Ca5Zn9 in R-3m by ML-r2SCAN+rVV10 => predicted band gap 0.00 eV